Lab notebook, p. 12: the rubidium strontium selenide Rb2SrSe2 (Pnma, no. 62), ML-estimated fundamental band gap = 3.02 electron volts